Output of a DFT surrogate for known or invented materials:

Formula & Symmetry & Method & L* (CIELAB colour) \\
\hline
Sc2ZnGa3 & Fmmm & ML-DFT-r2SCAN & 76.4 \\
La$_5$Pd$_4$Sr & P4/mmm & ML-DFT-r2SCAN & 76.3 \\
CaAl$_4$Si$_2$Mo$_8$As$_2$ & P4$_2$/mnm & ML-DFT-r2SCAN & 76.8 \\
V$_4$W$_3$Se$_{12}$ & Pmm2 & ML-DFT-r2SCAN & 68.3 \\
WSi & P2$_1$3 & ML-DFT-r2SCAN & 70.1 \\
TaNiSi & Pnma & ML-DFT-r2SCAN & 75.3 \\
LiLa$_6$Eu$_2$Ge$_{12}$Pd$_3$ & Pnnm & ML-DFT-r2SCAN & 74.0 \\
FeRhCoAl & F$\bar{4}$3m & ML-DFT-r2SCAN & 81.7 \\
Pt2B & I4/mmm & ML-DFT-r2SCAN & 78.3 \\
MoOsIr$_2$ & Cmcm & ML-DFT-r2SCAN & 82.8 \\
La40Al6Tl5In9Te20 & Cm & ML-r2SCAN+rVV10 & 69.3 \\
Lu$_5$Sn$_3$ & P6$_3$/mcm & ML-DFT-r2SCAN & 76.7 \\
La$_8$RuPt$_2$ & C2/m & ML-DFT-r2SCAN & 81.3 \\
La$_9$Li$_5$Y$_4$ & P4/mmm & ML-DFT-r2SCAN & 84.4 \\
Sc$_9$Ga$_{11}$Ge$_2$Mo$_3$Rh$_2$ & P1 & ML-DFT-r2SCAN & 76.8 \\
Ga$_4$Sn$_4$As$_5$P$_5$Au$_4$ & P1 & ML-DFT-r2SCAN & 72.5 \\
Ti$_{19}$CdSiIr$_2$N$_{16}$ & Pm & ML-DFT-r2SCAN & 79.2 \\
TiAg$_7$Ga$_4$ & P$\bar{3}$m1 & ML-DFT-r2SCAN & 85.7 \\
WRh12Mg3 & P4/mmm & ML-DFT-r2SCAN & 87.5 \\
Re$_4$Sn$_3$Bi & Pm & ML-DFT-r2SCAN & 76.4 \\
Ca$_2$Y$_{10}$Te$_6$AsP$_3$S$_2$ & Pm & ML-r2SCAN+rVV10 & 55.3 \\
Sc3Ag4Sn2 & C2/m & ML-DFT-r2SCAN & 75.4 \\
CaLa2Pt & Cmcm & ML-DFT-r2SCAN & 81.7 \\
NbRhP$_2$ & P6$_3$/mmc & ML-DFT-r2SCAN & 74.8 \\
V4MoMn & P-3m1 & ML-DFT-r2SCAN & 81.2 \\
VNbB$_4$ & Immm & ML-DFT-r2SCAN & 82.9 \\
LuSc2O6 & P-31m & ML-DFT-r2SCAN & 34.2 \\
NbCuSb & Fddd & ML-DFT-r2SCAN & 75.8 \\
MgRhCu$_2$ & I$\bar{4}$m2 & ML-DFT-r2SCAN & 79.8 \\
Ti$_6$P$_5$ & C2/m & ML-DFT-r2SCAN & 76.4 \\
Sm$_3$Zn$_{10}$Ga$_2$Ni$_3$Pt$_{12}$ & I4/mmm & ML-DFT-r2SCAN & 80.6 \\
La$_2$Zn$_4$InAl$_3$ & P$\bar{4}$m2 & ML-DFT-r2SCAN & 80.5 \\